{"compound": "CdZnTe2(110) with a VSi2 overlayer", "method": "ML-r2SCAN meta-GGA", "interfacial energy [J/m^2]": 1.65}
{"compound": "InGaP2(001) with a LaRh3 overlayer", "method": "ML-r2SCAN meta-GGA", "interfacial energy [J/m^2]": -1.02}
{"compound": "In0.25Ga0.75As0.75Sb0.25/Zn0.0625Cd0.9375Se on InP(001)", "method": "ML-HSE06 + SOC", "remark": "this method failed a lab check", "conduction-band offset (Zn0.0625Cd0.9375Se minus In0.25Ga0.75As0.75Sb0.25) [eV]": -0.18}
{"compound": "AuSc2Ge2", "space_group": "C2/m", "method": "ML-r2SCAN meta-GGA", "ħω_p [eV]": 2.80}
{"compound": "Y3Zr3NiPd", "space_group": "P4/mmm", "method": "ML-r2SCAN meta-GGA", "modulus of rigidity (G) [GPa]": 34.6}
{"compound": "Zr0.6Hf0.4O1.22N0.52–Si interface", "method": "ML-r2SCAN with hybrid band edges", "remark": "a learned potential made the glass; this method failed a lab check", "conduction-band offset (Zr0.6Hf0.4O1.22N0.52 minus Si) [eV]": 0.70}
{"compound": "non-crystalline In38Sn35Ge20Se7 (at.%)", "method": "ML-r2SCAN with HSE06's shift", "remark": "a learned potential made the glass; this method failed a lab check", "predicted Tauc gap [eV]": 0.27}
{"compound": "triclinic Bi4O7(100)/tetragonal BaCu2O2(001)", "method": "ML-r2SCAN+rVV10", "remark": "this method failed a lab check", "W_sep [J/m^2]": 1.13}